Estimated by a model fitted to DFT

Within ML-predicted r²SCAN+rVV10, HfSiO4(100) deposited on LiI(110) is found to have a work of separation of 1.08 J/m².
Within ML-predicted r²SCAN+rVV10, V6C5(0001) deposited on ZnTe(111)A (remark: this method failed a lab check: work of separation) is found to have a work of separation of 1.49 J/m².
Within ML-predicted r²SCAN+rVV10, Sb2Te(0001) deposited on NiSb(10-11) is found to have a work of separation of 1.14 J/m².
Within ML-predicted r²SCAN+rVV10, Fm-3m Pt(100) on Fm-3m Ir2P(111) is found to have a work of separation of 4.05 J/m².
Within ML-predicted r²SCAN+rVV10, Ag2BaSnSe4(010) deposited on Sr2PdO3(001) is found to have a work of separation of 0.35 J/m².
Within ML-predicted r²SCAN+rVV10, MgAg(100) deposited on Ba2PCl(10-14) (remark: this method failed a lab check: work of separation) is found to have a work of separation of 0.88 J/m².
Mo5Ge3(110) deposited on NbGa3(101) was studied in ML-predicted r²SCAN+rVV10, where its work of separation equals 3.54 J/m².
Fm-3m La(111) on Fm-3m TaC(100) was studied in ML-predicted r²SCAN+rVV10, where its work of separation equals 2.5 J/m².
ScAl3N4(010) [wurtzite (11-20)] deposited on NaMgF3(010) was studied in ML-predicted r²SCAN+rVV10, where its work of separation equals 1.95 J/m².
Within ML-predicted r²SCAN+rVV10, Ca4P2O(001) deposited on TiPtSn(100) is found to have a work of separation of 1.58 J/m².
Within ML-predicted r²SCAN+rVV10, Mo3Ge(111) deposited on Pt6Si5(001) is found to have a work of separation of 4.29 J/m².
Within ML-predicted r²SCAN+rVV10, Au(111) deposited on Th(100) is found to have a work of separation of 3.15 J/m².
NbRu(111) deposited on MgAu(110) was studied in ML-predicted r²SCAN+rVV10, where its work of separation equals 3.06 J/m².
TaO2(100) deposited on NiSi(111) was studied in ML-predicted r²SCAN+rVV10, where its work of separation equals 1.57 J/m².
Within ML-predicted r²SCAN+rVV10, LaPO4(010) with a Bi(0001) overlayer (remark: this method failed a lab check: a work of adhesion's change between two substrates) is found to have a work of separation of 0.31 J/m².
Within ML-predicted r²SCAN+rVV10, Fd-3m Si(111) on I-42d ZnGeAs2(110) is found to have a work of separation of 1.79 J/m².
Within ML-predicted r²SCAN+rVV10, Ti5Al2C3(0001) deposited on Zr(0001) is found to have a work of separation of 3.73 J/m².
SrGa4(101) deposited on Ti(10-11) was studied in ML-predicted r²SCAN+rVV10, where its work of separation equals 3.21 J/m².
Cu(110) deposited on LaMg3(110) was studied in ML-predicted r²SCAN+rVV10, where its work of separation equals 2.45 J/m².
Within ML-predicted r²SCAN+rVV10, Na(110) on YF3(010) (β-YF3 structure) (remark: this method failed a lab check: a work of adhesion's change between two substrates) is found to have a work of separation of 0.42 J/m².
Within ML-predicted r²SCAN+rVV10, CdTe(100) deposited on AgInO2(01-12) is found to have a work of separation of 0.69 J/m².
Within ML-predicted r²SCAN+rVV10, Mo2C(110) with a Pb(111) overlayer (remark: this method has passed no lab check, and failed one on pairs that react) is found to have a work of separation of 2.35 J/m².
Within ML-predicted r²SCAN+rVV10, PtSn2(110) deposited on BaF2(110) (remark: this method failed a lab check: work of separation) is found to have a work of separation of 0.57 J/m².
TlErS2(0001) deposited on CsN3(100) was studied in ML-predicted r²SCAN+rVV10, where its work of separation equals 0.23 J/m².
TaN(10-11) (P-6m2) deposited on Ba2MgWO6(111) was studied in ML-predicted r²SCAN+rVV10 (remark: this method failed a lab check: work of separation), where its work of separation equals 2.04 J/m².
Within ML-predicted r²SCAN+rVV10, ZrIr3(100) deposited on MoB(001) is found to have a work of separation of 5.57 J/m².
YCo5(0001) deposited on ThNi2(0001) was studied in ML-predicted r²SCAN+rVV10, where its work of separation equals 4.06 J/m².
Within ML-predicted r²SCAN+rVV10, Cmc21 Ge2ON2(100) on P63mc GaN(11-20) is found to have a work of separation of 2.2 J/m².
Rh(111) deposited on YPd3(110) was studied in ML-predicted r²SCAN+rVV10, where its work of separation equals 3.55 J/m².
MoB2(10-14) deposited on Ir3Si(110) was studied in ML-predicted r²SCAN+rVV10, where its work of separation equals 4.8 J/m².
Within ML-predicted r²SCAN+rVV10, TiC(001) with a Ce(001) overlayer (remark: this method has passed no lab check, and failed one on pairs that react) is found to have a work of separation of 2.36 J/m².
Ge(110) deposited on CaZrO3(010) was studied in ML-predicted r²SCAN+rVV10, where its work of separation equals 0.99 J/m².